# Surrogate-model predictions (not simulated directly)

ML-r²SCAN+rVV10 run on cesium rhodium bromide (Cs3Rh2Br9) (P63/mmc, No. 194), at 300 K finished: isotopically pure lattice thermal conductivity = 0.5 W/m-K
ML-r²SCAN+U run on Li4Ni4SnBi2O13 (C2/m, No. 12), at 300 K finished: isotopically pure lattice thermal conductivity = 6 W/m-K
ML-r2SCAN run on SrGa2P2 (P21/c), at 300 K finished: isotopically pure lattice thermal conductivity = 4 W/m-K
ML-r²SCAN+rVV10 run on Sr-Ca-Au-Bi compound SrCaAuBi (F-43m, No. 216), temperature: 300 finished: κL (avg., isotopically pure, 300 K, r2SCAN-BTE) = 0.7 W/m-K
ML-r2SCAN run on yttrium cyanamide (R-3c, No. 167), at 300 K finished: isotopically pure lattice thermal conductivity = 2.7 W/m-K
ML-r2SCAN run on scandium nickel platinum oxide (Sc6NiPtO12) (R-3m, No. 166), at 300 K finished: isotopically pure lattice thermal conductivity = 11 W/m-K
ML-r²SCAN+rVV10 run on cadmium zinc selenide (CdZn2Se3) (Cmc21, No. 36), temperature: 300 finished: κL (avg., isotopically pure, 300 K, r2SCAN-BTE) = 6 W/m-K
ML-r²SCAN+rVV10 run on Nb4Tl4Se3S9 (P21/m, No. 11), at 300 K finished: isotopically pure lattice thermal conductivity = 0.6 W/m-K